Surrogate-model predictions

ML-estimated r2SCAN+rVV10 predicts that P-1 HfZrO4(101) [baddeleyite (-101)] on Fm-3m SrO(100) has a work per unit area to separate the interface into two free surfaces of 1 J m⁻².
ML-estimated r2SCAN+rVV10 predicts that Cmcm TaB(010) on I4/mcm Ta2B(001) has a work per unit area to separate the interface into two free surfaces of 5.5 J m⁻².
ML-estimated r2SCAN+rVV10 predicts that InGaAs2(100) [zincblende (110)] on top of CaSe(100) has a work per unit area to separate the interface into two free surfaces of 0.4 J m⁻².
ML-estimated r2SCAN+rVV10 predicts that the VC(001)/Sr(111) interface (remark: this method has passed no lab check, and failed one on pairs that react) has a reversible work per unit area to separate the interface into two free surfaces of 1.7 J m⁻².
ML-estimated r2SCAN+rVV10 gives P63/mmc Tm(10-10) on Fd-3m LuRh2(111) a work per unit area to separate the interface into two free surfaces of 4 J m⁻².
ML-estimated r2SCAN+rVV10 gives Ti3AlN(111) on top of Mo2N(101) a work per unit area to separate the interface into two free surfaces of 4.5 J m⁻².
ML-estimated r2SCAN+rVV10 gives Na(110) on top of InGaO3(11-20) (remark: this method failed a lab check: work of separation) a work per unit area to separate the interface into two free surfaces of 2.1 J m⁻².
ML-estimated r2SCAN+rVV10 predicts that R-3m HgIn(01-12) on Cmcm YGe(001) has a work per unit area to separate the interface into two free surfaces of 1.4 J m⁻².